{"formula": "amorphous P-Fe-B (29 at.% Fe and 28 at.% B, balance P)", "xc": "ML-r²SCAN", "remark": "a learned potential made the glass", "energy of formation [eV per atom]": -0.04}
{"formula": "ScAg on top of CdZnTe₂(110)", "xc": "ML-r²SCAN", "energy per unit interface area [J m⁻²]": -0.52}
{"formula": "La₃HfAlZn₃P₄S₈", "sg": "P1̄, triclinic", "case": "aluminum–hafnium anti-site defect pair, charge: 0", "xc": "ML-r²SCAN", "energy required to interchange two atoms on nearby lattice sites [eV]": 1.72}
{"formula": "amorphous Te-Sb-La (35 at.% Sb and 22 at.% La, balance Te)", "xc": "ML-r²SCAN with HSE06's shift", "remark": "a learned potential made the glass; this method failed a lab check", "predicted Tauc-plot optical bandgap [eV]": 1.01}
{"formula": "SiAs₂Se₅", "sg": "P2₁/m, monoclinic", "case": "neutral missing Se atom, Se-rich", "xc": "ML-r²SCAN+rVV10", "defect formation energy [eV]": 1.05}
{"formula": "monolayer GaTe on ZrC(100)", "xc": "ML-r²SCAN+rVV10 with HSE06 band edges", "remark": "this method failed a lab check", "Ec − EF at the interface [eV]": 0.49}
{"formula": "KTaO3/SrHf0.25Ti0.75O3 on Sr0.5Pb0.5Hf0.25Sn0.75O3(001)", "xc": "an ML model of a dielectric-dependent hybrid + spin-orbit coupling", "remark": "this method failed a lab check", "conduction band offset Ec(SrHf₀.₂₅Ti₀.₇₅O₃) − Ec(KTaO₃) [eV]": 0.03}
{"formula": "amorphous lanthanum niobium aluminum oxide (La₀.₄₄Nb₀.₄₂Al₀.₁₄O₁.₉₂)", "xc": "ML-r²SCAN+rVV10", "remark": "a learned potential made the glass", "density ρ [g/cc]": 5.32}
{"formula": "LaCo₉Si₄", "sg": "I4̄3m, cubic", "xc": "ML-r²SCAN", "free-carrier plasma frequency [eV]": 1.90}
{"formula": "Ga₂S₃ (gallium(III) sulfide)", "sg": "Cc, monoclinic", "case": "Sn dopant on a Ga site", "xc": "ML-r²SCAN with HSE06 band edges", "remark": "further charges may be stable", "(0/−) level relative to the valence band maximum [eV]": 1.89}
{"formula": "BeP₂O₆ (beryllium metaphosphate)", "sg": "P2₁/c, monoclinic", "xc": "ML-r²SCAN", "optical dielectric constant calculated with r2SCAN": 2.41}
{"formula": "amorphous NbSiON (26.4 at.% Nb, 5 at.% Si, 53.5 at.% O and 15.1 at.% N)", "xc": "ML-r²SCAN with HSE06's shift", "remark": "a learned potential made the glass; this method failed a lab check", "predicted Tauc-plot optical bandgap [eV]": 3.43}
{"formula": "gold(100)/ML antimonene junction", "xc": "ML-r²SCAN+rVV10", "unrelaxed separation energy per unit area [J m⁻²]": 1.07}
{"formula": "amorphous Al49Si31Sr12Y8 oxide", "xc": "ML-HSE", "remark": "a learned potential made the glass", "predicted energy gap including band tails [eV]": 5.45}
{"formula": "Am₂Ti₄In₅Fe₄Pd", "sg": "P4/mmm, tetragonal", "xc": "ML-r²SCAN, from the Fermi surface", "average plasma frequency ωp [eV]": 2.38}
{"formula": "RaSr4Au2O8", "sg": "I4/mmm", "xc": "ML-r²SCAN", "G [GPa]": 42.4}
{"formula": "silver tantalate/strontium stannate heterojunction grown on PrScO₃(001)", "xc": "an ML model of a dielectric-dependent hybrid + spin-orbit coupling", "remark": "this method failed a lab check", "conduction band offset Ec(SrSnO₃) − Ec(AgTaO₃) [eV]": 0.00}
{"formula": "potassium sulfide (110) [Fm3̄m] covered by silica(011̄1) [P3₂21]", "xc": "ML-r²SCAN+rVV10", "remark": "this method failed a lab check", "W_sep [J m⁻²]": 1.30}
{"formula": "amorphous zirconium calcium silicon oxide (Zr₀.₇₄Ca₀.₁₃Si₀.₁₃O₁.₈₇)", "xc": "ML-r²SCAN+rVV10", "remark": "a learned potential made the glass", "elastic modulus [GPa]": 119}
{"formula": "amorphous Te-Se-Ga (34 at.% Se and 24 at.% Ga, balance Te)", "xc": "ML-r²SCAN", "remark": "a learned potential made the glass", "dielectric constant κ (static)": 20.6}
{"formula": "Rb₅OBrCl₂", "sg": "Immm, orthorhombic", "xc": "ML-r²SCAN+rVV10", "hole effective mass [m_e]": 1.50}
{"formula": "NbRh on top of silicon(100), with segregated La", "xc": "ML-r²SCAN with HSE06 band edges", "remark": "this method failed a lab check", "Ec − EF at the interface [eV]": 0.42}
{"formula": "SrEu₂O₄", "sg": "Pnma, orthorhombic", "case": "neutral missing Eu atom, Eu-rich", "xc": "ML-r²SCAN", "defect formation energy [eV]": 8.70}
{"formula": "PdVSe₄", "sg": "P6₃/mmc, hexagonal", "xc": "ML-r²SCAN", "G [GPa]": 16.5}